Rough figures, taken from calculations and perturbed at random

approximate DFT-HSE06 gives Y on Hf's site next to Zr on Hf's site in monoclinic HfO2 (P21/c) a transition level above valence band (0/-1) of 0.6 eV.
approximate DFT-r2SCAN predicts that interstitial manganese (Mn_i) diffusion in 4H-SiC (charge state +2, unpaired electrons: 5) has a migration barrier (within the (0 0 1) plane) of 2.23 eV.
approximate DFT-HSE06 predicts that H_i–H_i in AlAs (remark: at or just beyond a band edge in HSE06) has a transition level above valence band (0/-2) of 2.27 eV.
approximate DFT-HSE06 gives Al_B–Al_B in hexagonal BN (remark: Al_B–Al_B(0) has rearranged away from the named sites; Al_B–Al_B(-1) has rearranged away from the named sites) a transition level below conduction band (0/-1) of 1.53 eV.